Learned estimates of DFT results for possibly hypothetical materials:

When (SiO2)0.851(Al2O3)0.098(P2O5)0.052 glass is calculated with ML-r2SCAN with HSE06's shift (remark: a learned potential made the glass; this method failed a lab check), the estimated E_g (Tauc) is 7.27 eV. We ran ML-HSE06 hybrid DFT on I on S's site in GaS [P-6m2] (remark: further charges may be stable) and found that its (+/0) CTL above the VBM is 1.84 eV. When Ge6Te30Se64 glass (at.%) is calculated with ML-r2SCAN with HSE06's shift (remark: a learned potential made the glass; this method failed a lab check), the estimated E_g (Tauc) is 0.95 eV. When TcTi on amorphous HfO2 with 2 O/nm² between them is calculated with ML-r2SCAN meta-GGA (remark: a learned potential made the glass; this method failed a lab check), the EWF is 3.94 eV. We ran ML-r2SCAN meta-GGA on LiHoF4 [#14] and found that its total (electronic + ionic) dielectric constant is 9.0. We ran ML-r2SCAN meta-GGA on a V2AlC contact on Si(110), with segregated P and found that its interfacial energy σ is 0.34 J m⁻². When an orthorhombic AuSn4(010)/cubic CaTe(100) Schottky contact, coincidence cell 2 is calculated with ML-r2SCAN+rVV10 with HSE06 band edges (remark: this method failed a lab check), the E_c − E_F at the interface is 1.10 eV. When In0.375Al0.625As/In0.375Ga0.625P on In0.375Al0.625As(001) is calculated with ML-HSE06 + spin-orbit coupling (remark: this method failed a lab check), the ΔE_c (second layer relative to the first layer) is -0.17 eV. When glassy W82B18 (at.%) is calculated with ML-r2SCAN meta-GGA (remark: a learned potential made the glass; the modulus is about 15% above a fully relaxed glass's), the modulus of elasticity in tension is 254 GPa. When ScAlSb2 [#160] is calculated with ML-r2SCAN and r2SCAN+rVV10, the total (electronic + ionic) dielectric constant is 15.6. When BaGe [#63] is calculated with ML-r2SCAN meta-GGA, the electrical resistivity at 300 K is 66 μΩ·cm. We ran ML-r2SCAN+rVV10 on Ti4IrN2 [Cmcm] and found that its modulus of elasticity in shear is 130 GPa. When C6H7N3OS [P-1] is calculated with ML-r2SCAN+rVV10, the bulk modulus B_0 is 14.1 GPa. When P63/mmc GaSe(0001) on Cc Cu2GeS3(010) is calculated with ML-r2SCAN+rVV10 (remark: this method failed a lab check), the work of separation (WoS) is 0.21 J m⁻². We ran ML-r2SCAN+rVV10 with HSE06 band edges on Ir(111)/orthorhombic perovskite-structured LaGaO3(010) and found that its E_c − E_F at the interface is 3.05 eV. We ran ML-r2SCAN+rVV10 with HSE06 band edges on Fm-3m RbBr(100) on P-3m1 Mg3Sb2(10-11) and found that its ΔE_v (film relative to the substrate) is -4.08 eV. We ran ML-r2SCAN meta-GGA on the crystalline Mg/amorphous Al2O3 interface (remark: a learned potential made the glass; this method failed a lab check) and found that its EWF is 3.36 eV. We ran ML-HSE06 + spin-orbit coupling on the interface of Ga0.9375In0.0625P with Al0.5In0.5P (substrate: Si(001)) (remark: this method failed a lab check) and found that its ΔE_c (second layer relative to the first layer) is -0.17 eV. When a N substitutional on O in Zn2Sc2O5 [#9] (optimal growth conditions for forming the defect) is calculated with ML-r2SCAN with HSE06 band edges (remark: further charges may be stable), the formation energy (E_F = E_g/2) is 2.33 eV. We ran ML-r2SCAN meta-GGA on the YMgCuGa (110) surface [#216] and found that its E_vac − E_F is 3.64 eV. We ran ML-r2SCAN meta-GGA on the AlV7 (110) surface [#229] and found that its specific surface energy is 2.42 J m⁻². When (SiO2)0.698(Al2O3)0.163(TiO2)0.14 glass is calculated with ML-r2SCAN meta-GGA (remark: a learned potential made the glass), the estimated E_g including tail states is 3.16 eV. When the interface of Pb0.5Sr0.5ZrO3 with Ba0.5Pb0.5Zr0.5Sn0.5O3 (substrate: Sr0.5Pb0.5TiO3(001)) is calculated with an ML model of a dielectric-dependent hybrid + spin-orbit coupling (remark: this method failed a lab check), the ΔE_c (second layer relative to the first layer) is -0.42 eV. When the interface of In0.8125Ga0.1875As0.4375P0.5625 with Hg0.5Cd0.5S0.6875Se0.3125 (substrate: InP(001)) is calculated with ML-HSE06 + spin-orbit coupling (remark: this method failed a lab check), the ΔE_c (second layer relative to the first layer) is -0.56 eV.